{"formula": "amorphous Hf82Te12Al6 oxide", "xc": "ML-r2SCAN meta-GGA", "remark": "a learned potential made the glass", "static k value": 18.2}
{"formula": "melt-quenched amorphous zirconium aluminum oxynitride (Al/(Zr+Al) = 0.39, N/(N+O) = 0.1)", "xc": "ML-r2SCAN meta-GGA", "remark": "a learned potential made the glass", "static k value": 18.9}
{"formula": "melt-quenched amorphous Ta0.7Sc0.3O2.2", "xc": "ML-r2SCAN meta-GGA", "remark": "a learned potential made the glass", "static k value": 19.1}
{"formula": "melt-quenched amorphous B0.64Ga0.36O1.5", "xc": "ML-r2SCAN meta-GGA", "remark": "a learned potential made the glass", "static k value": 5.99}
{"formula": "melt-quenched amorphous Ta0.18B0.1Te0.19Se0.53", "xc": "ML-r2SCAN meta-GGA", "remark": "a learned potential made the glass", "static k value": 14.9}
{"formula": "melt-quenched amorphous Al0.63Sr0.19Sc0.18O1.405", "xc": "ML-r2SCAN meta-GGA", "remark": "a learned potential made the glass", "static k value": 10.7}
{"formula": "melt-quenched amorphous Hf0.35Ge0.25Ta0.21La0.19O2.01", "xc": "ML-r2SCAN meta-GGA", "remark": "a learned potential made the glass", "static k value": 16.5}
{"formula": "amorphous Ga37Zn26Ge21W16 oxide", "xc": "ML-r2SCAN meta-GGA", "remark": "a learned potential made the glass", "static k value": 10.5}
{"formula": "amorphous Hf64Sc36 oxynitride with 50% N", "xc": "ML-r2SCAN meta-GGA", "remark": "a learned potential made the glass", "static k value": 24.6}
{"formula": "melt-quenched amorphous Sn0.64Ge0.28Al0.08O1.96", "xc": "ML-r2SCAN meta-GGA", "remark": "a learned potential made the glass", "static k value": 12.6}
{"formula": "melt-quenched amorphous Te0.51Si0.37Al0.12O1.94", "xc": "ML-r2SCAN meta-GGA", "remark": "a learned potential made the glass", "static k value": 10.5}
{"formula": "amorphous Ti50Al50 oxide", "xc": "ML-r2SCAN meta-GGA", "remark": "a learned potential made the glass", "static k value": 17.5}